Approximate values: calculated results with some random noise added.

The approximate HSE06 data give the transition level ε(0/−1) measured from the VBM for a complex of Al-site Mg and Al-site Ga in theta-aluminum(III) oxide as 0.64 eV.
The approximate HSE06 value of the transition level ε(+1/0) measured from the VBM for a complex of Si-site P and Si-site P in 4H-carborundum (P6_3mc) is 3.4 eV.
For a complex of a vacant Si site and Si-site Hf in beta-trisilicon tetranitride (remark: the host may rearrange around Hf_Si–v_Si(-1); the host may rearrange around Hf_Si–v_Si(-2); Hf_Si–v_Si can rearrange into a lower defect), the transition level ε(−1/−2) measured from the VBM at the approximate HSE06 level of theory is 2.01 eV.
Note that the approximate PBE0 transition level ε(+6/+5) measured from the VBM for a complex of Zr-site Nb and O-site N in monoclinic zirconium(IV) oxide (remark: N_O–Nb_Zr(+6) may not be converged; N_O–Nb_Zr(+5) may not be converged) is about 1.28 eV.
The table lists the approximate r2SCAN transition level ε(+2/+1) measured from the VBM for Al on Hf's site next to Si on Hf's site in HfZrO4 (Pc, an ordered alloy) (remark: the host may rearrange around Al_Hf–Si_Hf(+1); the host may rearrange around Al_Hf–Si_Hf(+2)) as 0.31 eV.
The approximate HSE06 result for the transition level ε(+4/+3) measured from the VBM of a complex of antisite Zn on the Ga sublattice and O-site N in indium gallium zinc oxide (P2/m, ordered mixed crystal) (remark: the host may rearrange around N_O–Zn_Ga(+4); N_O–Zn_Ga(+4) may not be converged; N_O–Zn_Ga(+3) may not be converged) is 0.88 eV.
With exchange and correlation described by approximate r2SCAN, the transition level ε(+1/0) measured from the VBM for Nb on Sn's site next to Sb on Sn's site in rutile SnO2 (P42/mnm) (remark: at or just beyond a band edge in HSE06) is 2.53 eV.
When a complex of Ga-site In and O-site C in beta-gallium sesquioxide (C2/m) (remark: the host may rearrange around C_O–In_Ga(+2)) is treated with approximate r2SCAN, the transition level ε(+2/0) measured from the VBM is 1.37 eV.
Approximate PBE0 transition level ε(+1/0) measured from the VBM for a complex of F-site O and F-site O in calcium difluoride (Fm-3m): 4.20 eV.
Next is a complex of Hf-site Ta and Hf-site Sr in ordered Hf0.5Zr0.5O2 (Pc, ordered mixed crystal) (remark: the host may rearrange around Sr_Hf–Ta_Hf(+2); the host may rearrange around Sr_Hf–Ta_Hf(+1)), where approximate r2SCAN puts the transition level ε(+2/+1) measured from the VBM at -0.07 eV.
The table lists the approximate r2SCAN transition level ε(+2/+1) measured from the VBM for a complex of Hf-site Ta and O-site F in ordered Hf0.5Zr0.5O2 (Pc, ordered mixed crystal) as about 3.9 eV.
Approximate r2SCAN predicts the transition level ε(0/−1) measured from the VBM for a complex of Al-site Zn and Al-site Hf in α-aluminum(III) oxide to be 6.5 eV.
Estimated transition level ε(+3/+2) measured from the VBM for a complex of Hf-site Ta and Hf-site Si in hafnium(IV) oxide (Pca2_1) (remark: the host may rearrange around Si_Hf–Ta_Hf(+3)) (approximate HSE06): -0.2 eV.
Within the approximate HSE06 approximation, the transition level ε(−1/−2) measured from the VBM for a complex of a vacant S site and S-site Se in molybdenite (moly disulfide) (P6_3/mmc) (remark: Se_S–v_S(-1) has its parts in two layers; at or just beyond a band edge in HSE06) takes the value 1.7 eV.
Using approximate r2SCAN, we find that the transition level ε(+2/+1) measured from the VBM for a complex of Al-site La and Al-site Ca in α-aluminum(III) oxide (R-3c) (remark: the host may rearrange around Ca_Al–La_Al(+1)) is about -0.37 eV.
Approximate r2SCAN puts the transition level ε(−2/−3) measured from the VBM for a complex of Hf-site Ta and Hf-site Si in baddeleyite-type hafnium(IV) oxide (remark: some electrons of Si_Hf–Ta_Hf(-2) may be the host's own; some electrons of Si_Hf–Ta_Hf(-3) may be the host's own) at 5.09 eV.
The transition level ε(−1/−2) measured from the VBM that approximate HSE06 assigns to a vacant Ge site in tetragonal germanium(IV) oxide (remark: the host may rearrange around v_Ge(-1); v_Ge can rearrange into a lower defect) is about 2.0 eV.
